Predictions of a model fitted to DFT for materials that may not exist (not simulated directly)

Calculations on Ia-3 Gd2O3(110) on P-4m2 HgCdTe2(100) [zincblende (110)] with ML-r2SCAN+rVV10 with HSE06 band edges (remark: 4f levels left out) yield a valence band offset Ev(Gd₂O₃) − Ev(HgCdTe₂) of -1.81 eV.

Calculations on the (010) surface of Lu3O4F (C2) (from the bulk band edges) with ML-DFT (r2SCAN) yield an ionisation energy of 5.66 eV.

Calculations on monoclinic yttrium zirconium oxide (Y₂ZrO₅) (No. 15) with ML-hybrid DFT (HSE06) yield a predicted band gap of 5.48 eV.

Calculations on Sr2Ni3AuAl4 (P-4m2) with ML-hybrid DFT (HSE06) yield a predicted band gap of 0.00 eV.

With an ML model of a dielectric-dependent hybrid with spin–orbit coupling, we obtain for Ca₀.₅Ba₀.₅TiO₃/Sr₀.₅Ba₀.₅TiO₃, coherently strained to (001)-oriented SrTiO₃ (remark: this method failed a lab check) a valence band offset Ev(Ba₀.₅Ca₀.₅TiO₃) − Ev(Ba₀.₅Sr₀.₅TiO₃) of -0.10 eV.

Calculations on the Sn(101)/single-layer SnSe junction with ML-r2SCAN+rVV10 with HSE06 band edges (remark: this method failed a lab check) yield an n-type Schottky barrier of 0.74 eV.

Calculations on melt-quenched amorphous 79.5HfO₂·15.7La₂O₃·4.8Ta₂O₅ with ML-DFT (r2SCAN) (remark: a learned potential made the glass) yield a low-frequency dielectric constant of 20.8.

With ML-DFT (r2SCAN), we obtain for melt-quenched amorphous Si₀.₇₆Al₀.₂₄O₁.₄₈₇N₀.₂₆₂ (remark: a learned potential made the glass) a low-frequency dielectric constant of 5.22.

Calculations on the (01-12) surface plane of rhombohedral YbOF (No. 166) (from the bulk band edges) with ML-DFT (r2SCAN) yield an ionisation energy of 6.11 eV.

Calculations on Fm-3m Ag(111) on F-43m AlSb(110) with ML-r2SCAN+rVV10 with HSE06 band edges (remark: this method failed a lab check) yield an n-type Schottky barrier of 0.99 eV.

With ML-DFT (r2SCAN), we obtain for monoclinic cobalt silicide (Co₃Si₄) (No. 12) an intraband plasma frequency of 4.14 eV.

Calculations on Ga₀.₈₇₅In₀.₁₂₅As/AlAs, coherently strained to (001)-oriented GaP₀.₆₈₇₅Sb₀.₃₁₂₅ with ML-HSE06 with spin–orbit coupling (remark: this method failed a lab check) yield a valence band offset Ev(In₀.₁₂₅Ga₀.₈₇₅As) − Ev(AlAs) of 0.64 eV.